These notes report only estimates from a machine-learned model of what the named methods would give, not calculations or measurements. Some random noise has been added.

The ML-predicted HSE06 result for the defect-defect binding energy of interstitial Al as a nearest neighbour of an extra Ni atom between lattice sites in SiGe (F-43m) (remark: all defects neutral) is 0.8 eV.
Method: ML-predicted HSE06; property: pair binding strength (energy by which the neutral pair lies below its separate neutral constituents); structure: Ca occupying one Ge site and Li substituting for Ge in adjacent positions in the SiGe (F-43m) lattice; value: 3.1 eV.
Based on ML-predicted HSE06, the neutral-state binding energy for the nearest-neighbour pair of the Hf-on-Ge substitution and the V_Si defect in SiGe (F-43m) is estimated at about 2.59 eV.
For the incremental binding energy (separate cluster and interstitial minus the combined complex, all neutral) of a single Cl interstitial held at the dopant-decorated vacancy Al4V in silicon, ML-predicted HSE06 yields about 5.36 eV.
For a system consisting of a single O atom replacing Ge and the Cr_Ge substitutional defect side by side in germanium, the ML-predicted HSE06 defect binding energy (pair and separate parts all uncharged, positive means bound) is 1.8 eV.
The entry for the first-neighbour pair formed by one B atom in an interstitial position and a single S atom replacing Si in silicon records the ML-predicted HSE06 defect-pair binding energy (all species neutral, positive for attraction) as 3.2 eV.
With the ML-predicted HSE06 functional, the pair binding strength (energy by which the neutral pair lies below its separate neutral constituents) for a defect pair in SiGe (F-43m) with substitutional La on the Ge site next to interstitial Pt works out to 2.90 eV.
ML-predicted HSE06 | the P4V complex in germanium with the Ta_i defect attached | attachment energy (one extra neutral interstitial joining a neutral cluster, positive if bound) | 2.9 eV
Based on ML-predicted HSE06, the attachment energy (one extra neutral interstitial joining a neutral cluster, positive if bound) for the defect in germanium made by adding an extra Cl atom between lattice sites to a single S2V defect is estimated at 3.2 eV.
The pairwise binding energy obtained with ML-predicted HSE06 for Mn occupying one Ge site and the W-on-Ge substitution in adjacent positions in the SiGe, ordered as zinc blende (the real alloy is random) lattice (remark: all defects neutral) is 0.78 eV.
Question: For the Ba-on-Si substitution as a nearest neighbour of a single Ag atom replacing Ge in SiGe (F-43m), what is the pairing energy (isolated neutral defects minus neutral pair, positive if bound) in ML-predicted HSE06? Answer: 1.64 eV.
System: the nearest-neighbour configuration of Sr at a site normally held by Ge and Y occupying one Ge site in Ge; functional: ML-predicted HSE06; pair binding energy (neutral charge states, negative if unbound): about 2.3 eV.
ML-predicted HSE06 pair dissociation energy (energy needed to split the neutral pair into isolated neutral defects) for Ge containing one Ta atom in an interstitial position and Pt on a host lattice site as nearest neighbours: 2.2 eV.
According to ML-predicted HSE06, the pair binding energy (energy of the isolated neutral defects minus that of the neutral pair) for Mo at an interstitial site as a nearest neighbour of substitutional Cd in silicon equals 1.85 eV.
At the ML-predicted HSE06 level, the attachment energy (one extra neutral interstitial joining a neutral cluster, positive if bound) for Ni at an interstitial site bound to the dopant-decorated vacancy Ge3V in Si (Fd-3m) is 3.35 eV.
The neutral binding energy (referenced to the two isolated neutral defects, positive if pairing is favoured) that ML-predicted HSE06 assigns to a pair of adjacent defects in germanium comprising Na on a host lattice site and a substitutional W atom is 1.81 eV.
For a system consisting of SiGe with the As-on-Si substitution sitting right next to Se substituting for Si, the ML-predicted HSE06 pair binding energy (neutral charge states, negative if unbound) is 0.31 eV.
